These calculated values have been blurred a little, so none is exact

According to approximate hybrid DFT (HSE06), the P-P pair (P_Si–P_Si) in beta-Si₃N₄ (remark: some electrons of P_Si–P_Si(-4) may be the host's own; P_Si–P_Si(-4) may not be converged; some electrons of P_Si(-3) may be the host's own) has a binding energy (positive if they attract) (P_Si(-3) + P_Si(-1) → P_Si–P_Si(-4)) of -0.23 eV.

At the approximate hybrid DFT (HSE06) level, the Nb-Al pair (Nb_Ti–Al_Ti) in anatase TiO₂ shows a binding energy (positive if they attract) (between neutral defects) of 3.06 eV.

According to approximate hybrid DFT (HSE06), the O-F pair (Oᵢ–Fᵢ) in diamond-cubic Ge has a binding energy (positive if they attract) (F_i(+1) + O_i(0) → F_i–O_i(+1)) of 0.61 eV.

At the approximate hybrid DFT (HSE06) level, the H-C pair (Hᵢ–C_O) in baddeleyite (ZrO₂) shows a binding energy (positive if they attract) (C_O(-2) + H_i(-1) → C_O–H_i(-3)) of -0.29 eV.

According to approximate hybrid DFT (HSE06), the vacancy-S pair (Va_O–S_O) in alpha-quartz SiO₂ [No. 154] has a binding energy (positive if they attract) (between neutral defects) of 0.68 eV.

At the approximate hybrid DFT (HSE06) level, the H-C pair (Hᵢ–C_As) in CuAu-I ordered In₀.₅Ga₀.₅As [No. 115] (ordered alloy phase) shows a binding energy (positive if they attract) (between neutral defects) of 2.21 eV.

According to approximate hybrid DFT (HSE06), Ca on La's site next to interstitial H in rhombohedral LaAlO3 [R-3c] has a binding energy (positive if they attract) (Ca_La(0) + H_i(+1) → Ca_La–H_i(+1)) of 0.21 eV.

At the approximate hybrid DFT (HSE06) level, the S-Li pair (S_N–Li_Al) in wurtzite AlN shows a binding energy (positive if they attract) (Li_Al(+1) + S_N(+1) → Li_Al–S_N(+2)) of 1.06 eV.

At the approximate hybrid DFT (HSE06) level, the H-Be pair (Hᵢ–Be_Ga) in wurtzite GaN shows a binding energy (positive if they attract) (between neutral defects) of 4.58 eV.

According to approximate hybrid DFT (HSE06), the Zn-Ca pair (Zn_Al–Ca_Al) in α-Al₂O₃ [No. 167] has a binding energy (positive if they attract) (Ca_Al(0) + Zn_Al(0) → Ca_Al–Zn_Al(0)) of 0.68 eV.

At the approximate hybrid DFT (HSE06) level, the Sn-As pair (Sn_Ga–As_Ga) in ZB GaAs shows a binding energy (positive if they attract) (Fermi level at the conduction band's bottom) of 0.07 eV.

At the approximate hybrid DFT (HSE06) level, N on Si's site next to Se on Si's site in diamond cubic Si [Fd-3m] shows a binding energy (positive if they attract) (between neutral defects) of 1.95 eV.